Estimates for ideal, clean interfaces

Within ML-r²SCAN+rVV10, oP10-CrB4 (101)/B1 LiF (100) (remark: this method failed a lab check: work of separation) is found to have a W_sep of 0.54 J/m².
cubic TiW (100) [bcc (100)]/tetragonal Ni3P (110) was studied in ML-r²SCAN+rVV10, where its W_sep equals 3.93 J/m².